Estimated by a model fitted to DFT

| Compound | Symmetry | Case | Theory | Remark | Result |
|---|---|---|---|---|---|
| monoclinic HfO2 | P21/c | B_Hf-Sn_Hf pair | ML-predicted HSE06 | - | defect-pair binding energy for B_Hf(-1) + Sn_Hf(0) → B_Hf–Sn_Hf(-1) 0.27 eV |
| GaN | - | +3 state of mobile interstitial Lu, wurtzite | ML-predicted r2SCAN | - | diffusion barrier 1.49 eV |
| α-quartz SiO2 | P3221 | Nb_Si-Sr_Si complex | estimated HSE06 | - | binding energy (attraction positive) for Nb_Si(+1) + Sr_Si(0) → Nb_Si–Sr_Si(+1) 1.39 eV |
| 4H-SiC | - | single F atom replacing Si immediately neighbouring S on the C sublattice | ML-predicted HSE06 | shallow levels aren't counted | transition level above valence band (+3/+2) 0.66 eV |
| θ-Al2O3 | C2/m | Cu interstitial beside a vacancy on the Al site | estimated HSE06 | - | pair binding energy (v_Al(-1) + Cu_i(+2) → v_Al–Cu_i(+1)) 3.46 eV |